Estimates, from a fitted model

For each compound: ML-estimated band-gap energy [electron-volts]; ML-estimated enthalpy of formation from the elements [eV atom⁻¹]; ML-estimated characteristic Debye temperature [K]; ML-estimated bulk modulus [GPa]; ML-estimated static relative permittivity
Ti₀.₈₂₀₂Mn₀.₁₄₄₇P₀.₀₆₈O₁.₉₆₇ = 2.61, -3.11, 600, 175, 28.8
CdNd₂Se₄ = 1.81, -1.71, 197, 60, 14.4
Br₂Ca₃Fe₂O₅ = 2.03, -2.46, 350, 73, 13.7
CrHoN₃ = 1.37, -1.00, 474, 149, 20.9
GaSiAgS₄ = 3.44, -0.76, 275, 45.2, 8.4
PdAg₂Tl₂S₄ = 1.14, -0.25, 150, 36.9, 19.7
Hf₃Ba₄Se₉Br₂ = 1.73, -1.94, 190, 42.3, 26.3
ZnCaTeO = 2.78, -1.85, 258, 59, 12.8
CdZnGdCsSe₄ = 2.70, -1.37, 173, 29.3, 11.0
Sb4PbS7 = 1.49, -0.32, 205, 31.1, 92
AlN₀.₉₈₂₈Se₀.₀₁₇₂ = 5.86, -1.64, 934, 207, 9.1
TiLaRbO₄ = 4.15, -3.26, 396, 88, 33.0
Al₁.₈Bi₀.₂O₃ (No. 167) = 5.39, -3.17, 721, 207, 18.8
GaAs₀.₈Sb₀.₂ = 0.96, -0.36, 321, 70, 13.9
Ga₃O₆Rh (No. 148) = 2.85, -1.90, 552, 220, 12.6
Sc₄Sn₂Nb₆S₁₅ = 0.58, -1.48, 346, 87, 19.0
Ba0.6Eu0.001Cl1.399I = 2.64, -1.75, 137, 18.3, 7.5
Cr₀.₇₅Cu₁.₁₇O₀.₉₉Cl₀.₀₉ = 1.72, -1.19, 366, 129, 12.6
Pa-3 Mn0.2Pd0.8S2 = 0.74, -0.39, 277, 56, 14.1
P₂CrNO₇ = 2.82, -2.01, 417, 38.7, 5.6
Ca₁.₈Sr₁.₂Al₂Ti₃O₁₂ = 3.60, -3.44, 665, 171, 62
Na₂H₄Pt₀.₈I₀.₂ = 3.20, -0.42, 255, 22.1, 7.2
W₃Bi₂Cs₂O₁₃ = 3.37, -2.03, 255, 60, 37.1
NiKBr₃ (No. 194) = 2.60, -1.25, 157, 19.0, 6.6
K₁₂Hg₆O₂₄Si₆ = 3.49, -2.10, 275, 58, 8.8
AgCs₃P₄S₈ = 2.51, -0.72, 160, 14.8, 8.0
Mn₃B₂N₄ = 2.33, -0.71, 554, 140, 12.8
La₀.₂Ce₀.₈YbO₃ = 3.62, -3.78, 384, 139, 23.6
MnO₀.₈Se₁.₂ = 1.58, -1.06, 280, 61, 15.3
Mg₃Rb₂Te₄ = 3.12, -1.18, 166, 21.1, 8.8
CrBi2Br2O11 = 2.68, -0.68, 239, 43.0, 18.2
Zn₂NF = 3.28, -1.15, 374, 104, 10.1